# Machine-learning estimates for known or invented materials (not first-principles results)

Sn$_4$Sc$_2$S (P$\bar{3}$m1) was studied in ML-r2SCAN+rVV10, where its bulk modulus B$_0$ equals 61 GPa.
Within ML-r2SCAN, YNi4Si2 (P42/mnm) is found to have a bulk modulus B$_0$ of 173 GPa.
Within ML-r2SCAN, In$_2$GeTe$_3$ (Imm2) is found to have a bulk modulus B$_0$ of 27.5 GPa.
Within ML-r2SCAN, Nb$_2$BaO$_6$ (P$\bar{3}$1m) is found to have a bulk modulus B$_0$ of 94 GPa.